Estimated by a model fitted to DFT

{"formula": "P6222 TaGe2(0001) on P4/mmm PdHg(110)", "xc": "ML-r²SCAN+rVV10", "interfacial work of separation [J/m^2]": 2.37}
{"formula": "NaAlF4(010)/ErNiSb(110) junction", "xc": "ML-r²SCAN+rVV10", "interfacial work of separation [J/m^2]": 0.5}
{"formula": "Fm-3m HoS(100) on P4/mbm V3B2(201)", "xc": "ML-r²SCAN+rVV10", "interfacial work of separation [J/m^2]": 2.26}
{"formula": "PdGa(100)/TiSi(110) junction", "xc": "ML-r²SCAN+rVV10", "interfacial work of separation [J/m^2]": 2.41}
{"formula": "CuAl2(110)/TaO2(100) junction", "xc": "ML-r²SCAN+rVV10", "interfacial work of separation [J/m^2]": 1.66}
{"formula": "P-1 Nb2Se9(010) on Fdd2 Ba3P4(010)", "xc": "ML-r²SCAN+rVV10", "interfacial work of separation [J/m^2]": 0.88}
{"formula": "Ta(100)/ZrGeO4(112) junction", "xc": "ML-r²SCAN+rVV10", "remark": "this method failed a lab check: work of separation", "interfacial work of separation [J/m^2]": 3.55}
{"formula": "YPt3(110)/Sn(110) junction", "xc": "ML-r²SCAN+rVV10", "interfacial work of separation [J/m^2]": 3.37}